Values estimated by a neural network for possibly hypothetical materials

The dilute limit of Ru doping in Hf in #191 was studied in ML-r2SCAN meta-GGA, where its ΔH_sol (elemental solute reference) equals 0.4 eV.

Within ML-r2SCAN meta-GGA, the dilute limit of Ba doping in alpha-Cr is found to have a ΔH_sol (elemental solute reference) of 6.5 eV.

The dilute limit of V doping in face-centered cubic Rh was studied in ML-r2SCAN meta-GGA, where its ΔH_sol (elemental solute reference) equals -1.7 eV.

The dilute limit of Sb doping in Ru in #194 was studied in ML-r2SCAN meta-GGA, where its ΔH_sol (elemental solute reference) equals 1.0 eV.

The dilute limit of In doping in Mn in #213 was studied in ML-r2SCAN meta-GGA, where its ΔH_sol (elemental solute reference) equals 0.1 eV.

Within ML-r2SCAN meta-GGA, a dilute Zn solute in Al in Fm-3m is found to have a ΔH_sol (elemental solute reference) of 0.2 eV.

Within ML-r2SCAN meta-GGA, a dilute Al solute in Ag in P63/mmc is found to have a ΔH_sol (elemental solute reference) of -0.2 eV.

Within ML-r2SCAN meta-GGA, a dilute Te solute in Zr in P63/mmc is found to have a ΔH_sol (elemental solute reference) of -1.1 eV.

Within ML-r2SCAN meta-GGA, the dilute limit of V doping in Zn in #194 is found to have a ΔH_sol (elemental solute reference) of 0.4 eV.

The dilute limit of Ir doping in Au in #225 was studied in ML-r2SCAN meta-GGA, where its ΔH_sol (elemental solute reference) equals 1.3 eV.